At the ML-r2SCAN level, PtZn8Ti6Mg3 (P4mm) shows a longitudinal sound velocity of 5.14 km/s.

At the ML-r2SCAN level, Au3Mn (Pm-3m) shows a longitudinal sound velocity of 3.34 km/s.

According to ML-r2SCAN, CuPd6V (P1) has a longitudinal sound velocity of 4.85 km/s.

At the ML-r2SCAN level, Hg8Se7S (F-43m) shows a longitudinal sound velocity of 2.92 km/s.

According to ML-r2SCAN, CaF3 (P6322) has a longitudinal sound velocity of 5.79 km/s.

At the ML-r2SCAN level, Au4MgY2Si3 (P-4m2) shows a longitudinal sound velocity of 4.31 km/s.

According to ML-r2SCAN, Ag6La15GeS5 (R-3m) has a longitudinal sound velocity of 3.56 km/s.

At the ML-r2SCAN level, SnNd2N (P21) shows a longitudinal sound velocity of 4.08 km/s.

At the ML-r²SCAN+rVV10 level, GaMg4Se9 (P-31m) shows a longitudinal sound velocity of 4.17 km/s.

At the ML-r2SCAN level, RuV3Ta2 (P63/mmc) shows a longitudinal sound velocity of 5.66 km/s.

According to ML-r²SCAN+rVV10, Cs2Ag2TiTe4 (C222) has a longitudinal sound velocity of 2.66 km/s.

At the ML-r²SCAN+U level, U2SrK2O7 (I4/mmm) shows a longitudinal sound velocity of 4.93 km/s.